Calculated results with some random noise added

{"formula": "wurtzite GaN", "sg": "P63mc", "case": "Li-on-Ga substitution and an extra H atom between lattice sites on neighbouring sites", "xc": "approximate HSE06", "pair binding energy (Li_Ga(-1) + H_i(+1) → Li_Ga–H_i(0)) [eV]": 1.88}